ML-r2SCAN+rVV10 with HSE06 band edges gives a substitutional Br impurity at the O site (Br_O) in K4Ru2OCl10 (potassium μ-oxo-bis(pentachlororuthenate(IV))) in I4/mmm, tetragonal (remark: further charges may be stable) a donor level (+/0) above E_v of 1.15 eV.